Estimates for ideal, clean interfaces

Task: estimate the ML-predicted r2SCAN+rVV10 result for MoO$_{2}$ (10$\bar{1}$) [P2$_{1}$/c] covered by Ni$_{3}$Ge (111) [Pm$\bar{3}$m].
Answer: ideal work of separation 1.28 J/m^2

Task: estimate the ML-predicted r2SCAN+rVV10 result for Lu (0001) [P6$_{3}$/mmc] covered by Ti$_{2}$Se (010) [Pnnm].
Answer: ideal work of separation 2.96 J/m^2

Q: What does ML-predicted r2SCAN+rVV10 give for ScAl$_{3}$ (100) [Pm$\bar{3}$m] covered by PdHg (101) [P4/mmm]?
A: The ideal work of separation is 2.91 J/m^2.

Task: estimate the ML-predicted r2SCAN+rVV10 result for Ba$_{2}$NF (01$\bar{1}$2) [R$\bar{3}$m] covered by CuAu (110) [P4/mmm] (remark: this method failed a lab check: work of separation).
Answer: ideal work of separation 0.81 J/m^2

Q: What does ML-predicted r2SCAN+rVV10 give for Li$_{3}$Sb (111) [Fm$\bar{3}$m] covered by Be (0001) [P6$_{3}$/mmc] (remark: this method failed a lab check: work of separation)?
A: The ideal work of separation is 1.05 J/m^2.

Q: What does ML-predicted r2SCAN+rVV10 give for GaSb (110) [F$\bar{4}$3m] covered by Co (0001) [P6$_{3}$/mmc] (remark: this method failed a lab check: work of separation)?
A: The ideal work of separation is 2.07 J/m^2.

Q: What does ML-predicted r2SCAN+rVV10 give for HfH$_{2}$ (101) [I4/mmm] covered by TiTe$_{2}$ (0001) [P$\bar{3}$m1]?
A: The ideal work of separation is 0.81 J/m^2.

Q: What does ML-predicted r2SCAN+rVV10 give for P63/mmc PtSn(10-10) on Cmcm VB(111)?
A: The ideal work of separation is 2.16 J/m^2.